Machine-learning estimates, not calculations

| Compound | Symmetry | System | Functional | Remark | Result |
|---|---|---|---|---|---|
| 4H-SiC | P63mc | nearest-neighbor pair of titanium replacing a silicon atom and aluminum at a carbon site | ML-estimated HSE06 | - | binding energy (attraction positive) for Al_C(+1) + Ti_Si(0) → Al_C–Ti_Si(+1) 0.75 eV |
| zinc-blende GaAs | - | 1NN complex of Li at a site normally held by Ga with Ga at a site normally held by As | estimated HSE06 | shallow levels aren't counted | location of ε(0/-1) above the valence band edge 0.54 eV |
| rutile (TiO2) | - | As on Ti's site next to P on O's site | estimated HSE06 | shallow levels aren't counted | ε(0/-2) referenced to the valence band edge 3 eV |
| monoclinic ZrO2 | P21/c | Co at an interstitial site and one Al atom in place of a host Zr atom side by side | surrogate HSE06 | shallow levels aren't counted | transition level below conduction band (+1/0) 2.13 eV |
| monoclinic HfO2 | P21/c | Ba replacing a Hf atom paired with C on the Hf site | estimated HSE06 | shallow levels aren't counted | distance of the -4/-6 level below the conduction band 0.14 eV |
| alpha-quartz SiO2 | - | Fe on Si's site next to interstitial O | ML-HSE06 | shallow levels aren't counted | -1/-2 level below the conduction band minimum 2.67 eV |
| wurtzite GaN | P63mc | nearest-neighbor pair of a scandium atom occupying a gallium site and niobium on the gallium site | estimated HSE06 | - | binding energy for E_F pinned at the valence band's top 0.2 eV |
| α-Al2O3 | - | Hf substituting for Al and I occupying one O site on neighbouring sites | ML-predicted HSE06 | shallow levels aren't counted | ε(+3/+2) referenced to the valence band edge 0.39 eV |
| bixbyite In2O3 | - | S substituting for O paired with the Ca_In substitutional defect at nearest-neighbour distance | ML-HSE06 | - | complex binding energy, Ca_In(-1) + S_O(0) → Ca_In–S_O(-1) 0.06 eV |
| rutile GeO2 | P42/mnm | Be on Ge's site next to In on Ge's site | ML-predicted HSE06 | shallow levels aren't counted | ε(-2/-3) − E_V 1.95 eV |
| beta-Ga2O3 | - | V_Ga defect and Li substituting for Ga on neighbouring sites | ML-predicted HSE06 | - | binding energy (attraction positive) for Li_Ga(-2) + v_Ga(+1) → Li_Ga–v_Ga(-1) 1.05 eV |
| β-Si3N4 | - | Ga on Si's site next to a vacancy of Si | surrogate HSE06 | shallow levels aren't counted | -1/-2 level, VBM-referenced 1.7 eV |
| LaAlO3 | - | I in interstitial configuration in the -1 charge state, rhombohedral | estimated HSE06 | - | long-range migration barrier 1.25 eV |
| SnO2 | P42/mnm | +4 state of interstitial S atoms, rutile | ML-estimated r2SCAN | - | migration barrier 1.62 eV |
| diamond-cubic Ge | Fd-3m | nearest-neighbour pair of interstitial Co and the S-on-Ge substitution | estimated HSE06 | - | binding energy of the pair in charge state +1 0.74 eV |
| wurtzite AlN | - | C on N's site next to interstitial Na | ML-estimated HSE06 | shallow levels aren't counted | +1/0 level relative to the VBM 1.18 eV |
| Hf0.5Zr0.5O2 in hafnia's polar orthorhombic form, with Hf and Zr in alternate (001) planes | - | interstitial Li atom adjacent to W substituting for Zr | ML-estimated HSE06 | - | pair binding energy (W_Zr(-2) + Li_i(+1) → W_Zr–Li_i(-1)) 0.75 eV |
| diamond cubic Si | - | substitutional silver on the silicon sublattice paired with a carbon interstitial | ML-HSE06 | shallow levels aren't counted | transition level for +1/0 relative to the VBM 0.27 eV |
| crystalline InGaZnO4, with Ga and Zn ordered in rows | - | Be_Zn-O_i complex | ML-predicted HSE06 | - | binding energy for E_F pinned at the conduction band's bottom 0.28 eV |